ML-r2SCAN+rVV10 with HSE06 band edges predicts that SiO₂(110) (I4̄2d) covered by B2 PrMg(100) (remark: this method failed a lab check; 4f levels left out) has an electron injection barrier of 1.98 eV.
ML-r2SCAN+rVV10 with HSE06 band edges gives P4/mbm Mo3B2(100) on Pm-3m ScF3(100) (remark: this method failed a lab check) an electron injection barrier of 2.08 eV.
ML-r2SCAN+rVV10 with HSE06 band edges gives cubic SrS(100) covered by orthorhombic Ru₂Si(001) (remark: this method failed a lab check) an electron injection barrier of 1.02 eV.
ML-r2SCAN+rVV10 with HSE06 band edges gives orthorhombic Sc₂Te₃(001) covered by cubic ScPt₃(111), coincidence cell 2 (remark: this method failed a lab check) an electron injection barrier of 0.20 eV.
ML-r2SCAN+rVV10 with HSE06 band edges predicts that monoclinic Y₂MoO₆(110) covered by hexagonal Zr(0001) (remark: this method failed a lab check) has an electron injection barrier of 0.26 eV.
ML-r2SCAN+rVV10 with HSE06 band edges predicts that monoclinic Ga₂O₃(100) covered by hexagonal Zr₅Ge₃(0001) (remark: this method failed a lab check) has an electron injection barrier of 0.03 eV.
ML-r2SCAN+rVV10 with HSE06 band edges predicts that P63/mmc Hf(10-10) on Ia-3d Y3Al5O12(100) (remark: this method failed a lab check) has an electron injection barrier of 1.23 eV.
ML-r2SCAN+rVV10 with HSE06 band edges predicts that orthorhombic Gd₃GaO₆(110) covered by fcc Al(100) (remark: this method failed a lab check; 4f levels left out) has an electron injection barrier of 1.39 eV.